Task: estimate the ML-r²SCAN result for AlMo3N5 in P-1.
Answer: real part of the dielectric function at 633 nm 14.7

Q: What does ML-r²SCAN give for DyPt4In intermetallic in No. 216?
A: The real part of the dielectric function at 633 nm is 8.3.

Q: What does ML-r²SCAN give for HfAlIn intermetallic in No. 129?
A: The real part of the dielectric function at 633 nm is 6.1.

Q: What does ML-r²SCAN give for W2Ru2Cd in P4mm?
A: The real part of the dielectric function at 633 nm is 8.5.

Q: What does ML-r²SCAN give for Sr2NiGa10 intermetallic in No. 139?
A: The real part of the dielectric function at 633 nm is 1.7.

Task: estimate the ML-r²SCAN result for scandium nickel carbide (ScNi6C4) in No. 121.
Answer: real part of the dielectric function at 633 nm -0.8

Task: estimate the ML-r²SCAN result for Mg2Ga4Co3Cu6Pd in No. 164.
Answer: real part of the dielectric function at 633 nm -6.3

Task: estimate the ML-r²SCAN result for Rh4Co intermetallic in No. 71.
Answer: real part of the dielectric function at 633 nm -31.0

Q: What does ML-r²SCAN give for YCuBi6 intermetallic in No. 123?
A: The real part of the dielectric function at 633 nm is -16.6.

Task: estimate the ML-r²SCAN result for ScAu8Ga4 intermetallic in No. 139.
Answer: real part of the dielectric function at 633 nm -14.9

Q: What does ML-r²SCAN give for Pd2HfTa intermetallic in No. 194?
A: The real part of the dielectric function at 633 nm is 1.9.

Q: What does ML-r²SCAN give for Li7Nb3Cd7Ni28Pb in No. 166?
A: The real part of the dielectric function at 633 nm is -8.5.

Task: estimate the ML-r²SCAN result for Mg5PtZn6 intermetallic in No. 71.
Answer: real part of the dielectric function at 633 nm -24.1

Q: What does ML-r²SCAN give for Mg5Zr5Zn3Cd2Rh5 in No. 99?
A: The real part of the dielectric function at 633 nm is 1.2.

Q: What does ML-r²SCAN give for Ca2Ru2SnAl in P4mm?
A: The real part of the dielectric function at 633 nm is 0.2.

Task: estimate the ML-r²SCAN result for scandium zinc arsenide (Sc4Zn7As6) in No. 229.
Answer: real part of the dielectric function at 633 nm 7.2

Q: What does ML-r²SCAN give for La2Ni4AuCu3 intermetallic in No. 115?
A: The real part of the dielectric function at 633 nm is -5.4.

Q: What does ML-r²SCAN give for TiCu2Ag intermetallic in No. 59?
A: The real part of the dielectric function at 633 nm is -1.1.

Task: estimate the ML-r²SCAN result for calcium americium bismuth oxide (Ca3Am3Bi2O6) in No. 81.
Answer: real part of the dielectric function at 633 nm 3.5

Q: What does ML-r²SCAN give for PtAu2Zn6 in Fmmm?
A: The real part of the dielectric function at 633 nm is -16.3.

Q: What does ML-r²SCAN give for Ca2Mg2Fe2NiAu in No. 123?
A: The real part of the dielectric function at 633 nm is -8.0.

Q: What does ML-r2SCAN+rVV10 give for RhPtBi4 in P21/c?
A: The real part of the dielectric function at 633 nm is -2.6.

Q: What does ML-r²SCAN give for Ir8Bi intermetallic in No. 139?
A: The real part of the dielectric function at 633 nm is -14.0.

Task: estimate the ML-r²SCAN result for Pt3Ge2Al2 in No. 166.
Answer: real part of the dielectric function at 633 nm -2.3